Compound & Theory & Remark & n-type Schottky barrier [eV] \\
\hline
Ge(110)–Eu interface & ML-r2SCAN with HSE06 band edges & this method failed a lab check & 0.66 \\